Machine-learning estimates, not calculations

Q: What does ML-predicted HSE06 give for substitutional Hf on the Ga site as a nearest neighbour of the Sr_Ga substitutional defect in β-Ga2O3 (remark: shallow levels aren't counted)?
A: The ε(+1/0) referenced to the valence band edge is 0.61 eV.

Q: What does ML-estimated HSE06 give for a nearest-neighbor pair of a sulfur atom occupying an oxygen site and arsenic substituting for hafnium in monoclinic HfO2?
A: The reaction energy gain for As_Hf(+1) + S_O(+2) → As_Hf–S_O(+3) is 0.96 eV.

Task: estimate the estimated HSE06 result for the Sr_Ge-V_Ge pair [-2] in Ge in Fd-3m (diamond-cubic).
Answer: rate-limiting migration barrier 2.02 eV

Task: estimate the surrogate HSE06 result for B occupying one Al site and the V_Al defect side by side in corundum (Al2O3) (remark: shallow levels aren't counted).
Answer: position of the +3/+2 level above the VBM 0.17 eV

Q: What does surrogate HSE06 give for K at a site normally held by Ga adjacent to Lu substituting for Ga in zinc-blende GaAs in F-43m (remark: shallow levels aren't counted)?
A: The transition level for -1/-2 relative to the VBM is 0.57 eV.

Task: estimate the surrogate HSE06 result for the nearest-neighbour configuration of a single C atom replacing O and interstitial O in α-quartz SiO2.
Answer: complex binding energy, C_O(+2) + O_i(0) → C_O–O_i(+2) 5.16 eV

Task: estimate the surrogate HSE06 result for the first-neighbour pair formed by P occupying one In site and a vacancy on the As sublattice in In0.5Ga0.5As, with In and Ga in alternate (001) planes (the real alloy is mostly random).
Answer: energy gain upon P_In(0) + v_As(+1) → P_In–v_As(+1) 0.71 eV

Q: What does ML-estimated HSE06 give for Be at an interstitial site in the first coordination shell of one Si atom in an interstitial position in silicon (remark: shallow levels aren't counted)?
A: The position of the +1/0 level above the VBM is 0.54 eV.

Q: What does estimated HSE06 give for Cr migration by the interstitial mechanism in SiC in F-43m (3C, charge 0)?
A: The migration barrier is 3.35 eV.

Task: estimate the ML-HSE06 result for C on Si's site next to La on Si's site in HfSiO4 in I41/amd (remark: shallow levels aren't counted).
Answer: +3/+2 level relative to the VBM 0.04 eV

Q: What does ML-predicted HSE06 give for substitutional Y on the Ga site directly beside one As atom in place of a host N atom in wurtzite GaN in P63mc?
A: The equilibrium binding energy at mid-gap is -0.37 eV.

Task: estimate the surrogate HSE06 result for the nearest-neighbour configuration of a single Cr interstitial and one Al atom in place of a host Hf atom in Hf0.5Zr0.5O2 in hafnia's polar orthorhombic form, with Hf and Zr in alternate (001) planes.
Answer: binding energy with the Fermi level at the host's own trapped hole's level 1.68 eV

Task: estimate the ML-predicted HSE06 result for a complex of a silver atom occupying a titanium site and a H_i interstitial in anatase TiO2 in I41/amd.
Answer: binding energy for all-neutral constituents 2.92 eV

Q: What does ML-HSE06 give for Ti on the Si sublattice as a nearest neighbour of one Be atom in place of a host Si atom in β-Si3N4?
A: The binding energy (Fermi level at the valence band's top) is 0.4 eV.

Q: What does estimated HSE06 give for the As-on-Al substitution adjacent to a single Sn atom replacing Al in wurtzite AlN (remark: shallow levels aren't counted)?
A: The -1/-2 level relative to the VBM is 5.29 eV.

Task: estimate the ML-HSE06 result for nickel on the indium site paired with strontium replacing an indium atom in zinc-blende InP in F-43m.
Answer: binding energy (positive if they attract) (between neutral defects) 0.61 eV

Task: estimate the ML-estimated HSE06 result for the nearest-neighbour configuration of Mn substituting for Mg and F occupying one O site in MgO in Fm-3m (remark: shallow levels aren't counted).
Answer: +3/+2 level, VBM-referenced 0.99 eV

Q: What does ML-predicted HSE06 give for migration of interstitial iodine in SiGe in F-43m (ordered zinc-blende, charge +3)?
A: The migration barrier is 2.11 eV.

Q: What does ML-predicted HSE06 give for a nearest-neighbor pair of a S_O substitution and C substituting for O in bixbyite In2O3?
A: The binding energy (positive if they attract) (C_O(+2) + S_O(0) → C_O–S_O(+2)) is 0.86 eV.

Q: What does surrogate HSE06 give for the Zn-on-La substitution in the first coordination shell of W occupying one La site in hexagonal La2O3?
A: The reaction energy gain for W_La(-1) + Zn_La(-1) → W_La–Zn_La(-2) is 0.38 eV.

Task: estimate the ML-HSE06 result for Cl on Te's site next to Mg on Zn's site in ZnTe in F-43m (remark: shallow levels aren't counted).
Answer: +1/-1 thermodynamic level below the CBM 0.49 eV

Q: What does ML-HSE06 give for a nearest-neighbor pair of substitutional Te on the Sb sublattice and a Mo atom occupying a Ga site in zinc-blende GaSb?
A: The energy gain upon Mo_Ga(+1) + Te_Sb(+1) → Mo_Ga–Te_Sb(+2) is -0.06 eV.

Q: What does ML-estimated HSE06 give for substitutional Al on the Zr sublattice next to a vacant Zr site in monoclinic ZrO2 (remark: shallow levels aren't counted)?
A: The transition level above valence band (-1/-3) is 2.06 eV.

Q: What does estimated HSE06 give for the nearest-neighbour configuration of an extra N atom between lattice sites and one B atom in place of a host Ga atom in InGaZnO4 in P2/m (an ordered alloy) (remark: shallow levels aren't counted)?
A: The +1/0 level relative to the VBM is 1.84 eV.

Q: What does ML-predicted HSE06 give for the nearest-neighbour configuration of the F-on-Se substitution and the Sc-on-W substitution in 2H-WSe2?
A: The binding energy with pair and constituents neutral is 2.25 eV.

Q: What does ML-HSE06 give for the As_S-Nb_W pair in 2H-WS2?
A: The neutral complex dissociation energy is 0.26 eV.

Task: estimate the ML-predicted HSE06 hybrid DFT result for migration of the vanadium interstitial in CdTe (charge state +4).
Answer: migration barrier 1.37 eV

Q: What does ML-estimated r2SCAN give for N interstitial in charge state +3 in GeO2 (rutile)?
A: The energy barrier for diffusion (excluding formation) is 1.27 eV.

Task: estimate the ML-estimated HSE06 result for Hf on the Ga sublattice adjacent to substitutional Y on the Ga site in zinc-blende GaP in F-43m.
Answer: E_B (neutral) 0.04 eV

Q: What does ML-estimated HSE06 give for the nearest-neighbour pair of F at an interstitial site and Sr at a site normally held by Mo in bulk 2H-MoS2?
A: The equilibrium binding energy at the valence band's top is 1.24 eV.

Q: What does surrogate r2SCAN give for the interstitial Ga atom [+1] in AlAs (zinc-blende)?
A: The long-range migration barrier is 1.22 eV.

Q: What does ML-estimated HSE06 give for B substituting for Cu and substitutional Li on the Cu site side by side in cuprite (Cu2O)?
A: The complex binding energy, B_Cu(+2) + Li_Cu(0) → B_Cu–Li_Cu(+2) is 0.18 eV.